# Predictions of a model fitted to DFT for real and hypothetical materials (not simulated directly)

[ML-HSE06] Rb4Ga3PuS8 (#166): predicted VBM–CBM gap = 2.4 eV
[ML-r²SCAN+rVV10] Ti(0001) on MgWO4(010) (wolframite structure) (remark: this method failed a lab check): work of separation (WoS) = 2.5 J m⁻²
[ML-r2SCAN] a-Si19.2Ta9Ti2.6Sc1.3O67.9 (remark: a learned potential made the glass): formation energy E_f = -3.0 eV/atom
[ML-r2SCAN] Ge26SnO27 (#216): r2SCAN high-frequency relative permittivity = 5.3
[ML-r²SCAN+rVV10 with HSE06 band edges] F-43m BeS(110) on Fm-3m SrO(100): valence band offset ΔEv (positive if lower in SrO) = -1.4 eV
[ML-r2SCAN] crystalline Os3Au/amorphous zirconia stack (remark: a learned potential made the glass; this method failed a lab check): metal gate effective work function = 4.7 eV
[ML-r2SCAN] Ti25Pt27Sn26 (#146), neutral V_Ti, μ_Ti at the Ti-rich limit: E_f = 1.3 eV
[ML-r2SCAN] Pb4Ge3TiO12 (Cm), (111) surface: surface energy = 0.7 J m⁻²